ML estimates for real and hypothetical materials (not calculations)

compound, symmetry, method, Im ε_inter at ħω = 1.5 eV
Y2In7Cu8O6, "P4mm, #99", ML-r2SCAN meta-GGA, 12.1
YIr2Bi2, I4/mmm, ML-r2SCAN meta-GGA, 20.1
Sn4Ge2Bi4Sb2Pt3, "Cm, #8", ML-r²SCAN+rVV10, 36.2
GaMg2La, "F-43m, #216", ML-r2SCAN meta-GGA, 32.7
HfB4Zn2Co, "P4/mmm, #123", ML-r2SCAN meta-GGA, 24.1
Mg3Zr8Cu2Ir3, "R3m, #160", ML-r2SCAN meta-GGA, 26.3
CaMgAl3, I-4m2, ML-r2SCAN meta-GGA, 28.8
CaYRh2Ga2, "P-3m1, #164", ML-r2SCAN meta-GGA, 20.5
Pt7PbSb2, "I4/mmm, #139", ML-r2SCAN meta-GGA, 34.7
Ba4Ge3BiAu7, "I-43m, #217", ML-r2SCAN meta-GGA, 16.8
Ni6CrPt, P4/mmm, ML-r2SCAN meta-GGA, 39.3
SrTiAlSn, P21, ML-r2SCAN meta-GGA, 17.3
CaLa2Al12Ga3Ni6, "P21/c, #14", ML-r2SCAN meta-GGA, 23.1
Rh7In3, P-6m2, ML-r2SCAN meta-GGA, 35.5
Ce6Y3Zr2ScCo6N2, "P-3m1, #164", ML-r2SCAN meta-GGA, 25.7
ZrSc6In2W2N8, R-3m, ML-r²SCAN+rVV10, 20.9
La2TbNF, I-4m2, ML-r2SCAN meta-GGA, 13.3
ScMg5Ag6, Immm, ML-r2SCAN meta-GGA, 23.0
Mg3Al3Cu3Ge2C, "P31m, #157", ML-r2SCAN meta-GGA, 12.3
Hf2Mo2Al3, "P6/mmm, #191", ML-r2SCAN meta-GGA, 29.9
FeCoAgAl, "Pmmm, #47", ML-r2SCAN meta-GGA, 21.7
Zn7NiBi24O8, "P3m1, #156", ML-r2SCAN meta-GGA, 21.7
AuRh11Ga, "C2/m, #12", ML-r2SCAN meta-GGA, 48.2
CaMn2Ga9, "P6/mmm, #191", ML-r2SCAN meta-GGA, 34.6
La2PdAg4Sn3, "P-4m2, #115", ML-r2SCAN meta-GGA, 17.3
Hf5VSc2, "P-4m2, #115", ML-r2SCAN meta-GGA, 26.4
YHfAl2, Cmmm, ML-r2SCAN meta-GGA, 22.4
BaCu9Zn4, "I4/mcm, #140", ML-r2SCAN meta-GGA, 18.2
Eu2Ni2La3, "C2/m, #12", ML-r2SCAN meta-GGA, 23.8
ErCo2H2B, "P4/mmm, #123", ML-r2SCAN meta-GGA, 22.7
Zr8Zn2AgBiC4, "Cm, #8", ML-r2SCAN meta-GGA, 21.0
Th3Fe4Co2Si6, "P4mm, #99", ML-r2SCAN meta-GGA, 23.1